Surrogate-model predictions

formula & symmetry & system & functional & result \\
\hline
InGaZnO4 & P2/m & single B atom replacing In immediately neighbouring Y at a site normally held by In, an ordered alloy & ML-estimated HSE06 & defect-pair binding energy for B_In(+1) + Y_In(0) → B_In–Y_In(+1) 0.4 eV \\
β-Si3N4 & - & nearest-neighbour configuration of Na on the Si sublattice and the O-on-N substitution & surrogate HSE06 & defect-pair binding energy for Na_Si(-3) + O_N(+1) → Na_Si–O_N(-2) 3.64 eV \\